Learned estimates of DFT results for possibly hypothetical materials (not simulated directly).

With ML-r2SCAN+rVV10 with HSE06 band edges, we obtain for antiperovskite Sr3BiN(110)/hexagonal MoTe2(0001), coincidence cell 2 a valence band offset Ev(Sr3BiN) − Ev(MoTe2) of 1.02 eV.
Calculations on non-crystalline TiO2–Ta2O5 (90.1 mol% TiO2, 9.9 mol% Ta2O5) with ML-r2SCAN+rVV10 (remark: a learned potential made the glass) yield a mass per unit volume of 4.83 g cm⁻³.